LaSn on an a-SiO2 substrate by ML-r²SCAN (remark: a learned potential made the glass; this method failed a lab check) -> effective metal work function 3.18 eV
PbZr0.25Hf0.75O3/SrZr0.25Hf0.75O3, (001) orientation, at the in-plane lattice constant of BiScO3 by an ML model of a dielectric-dependent hybrid with spin–orbit coupling (remark: this method failed a lab check) -> band offset CBM(SrZr0.25Hf0.75O3) − CBM(PbZr0.25Hf0.75O3) 1.66 eV
monoclinic Y3Ga3Al (C2/m, no. 12) by ML-r2SCAN+rVV10 -> shear modulus of elasticity 54 GPa
monoclinic Sr2Bi2O5 (P21/m, no. 11), N_O by ML-HSE06 (remark: further charges may be stable) -> (−/0) charge transition level above the VBM 1.54 eV
a-Sc0.6Tb0.4O1.5 gate dielectric on SiGe3 by ML-r2SCAN with hybrid band edges (remark: a learned potential made the glass; this method failed a lab check; 4f levels left out) -> band offset CBM(Sc0.6Tb0.4O1.5) − CBM(SiGe3) 2.38 eV
a-W0.57Nb0.35B0.05Pd0.03 by ML-r²SCAN (remark: a learned potential made the glass; the modulus is about 15% above a fully relaxed glass's) -> elastic modulus 176 GPa
SrZn2B2O6 (C2/m) by ML-r²SCAN -> incompressibility 85 GPa
Sc2Rh5Ge (Pbam) by ML-r²SCAN -> incompressibility 197 GPa
tetragonal Rb4RhAsCl12 (P4/mmm, no. 123) by ML-r2SCAN+rVV10 -> predicted Eg 0.17 eV
non-crystalline Ta0.79Si0.13W0.08Ox by ML-r²SCAN (remark: a learned potential made the glass) -> zero-frequency dielectric constant 15.3
KNiF3(110)/SnO2(100) stack, coincidence cell 2 by ML-r2SCAN+rVV10 with HSE06 band edges -> band offset VBM(KNiF3) − VBM(SnO2) -0.44 eV
tetragonal CoBe2Pt (P4/mmm, no. 123), (111) slab by ML-r²SCAN -> specific surface energy 2.39 J/m²
triclinic Ge2MgSe3 (P1, no. 1) by ML-r2SCAN+rVV10 -> E_f -0.60 eV atom⁻¹
Ac3BSe6 (Cmc21), (010) surface by ML-r2SCAN+rVV10 -> specific surface energy 0.65 J/m²
monoclinic RbSbO2 (C2/c, no. 15) by ML-HSE06 -> predicted Eg 3.24 eV
monoclinic Tb3SbO3 (C2/m, no. 12), O_i, in the growth that favours it most by ML-r2SCAN with HSE06 band edges (remark: further charges may be stable) -> defect formation energy with EF halfway between the VBM and CBM 0.04 eV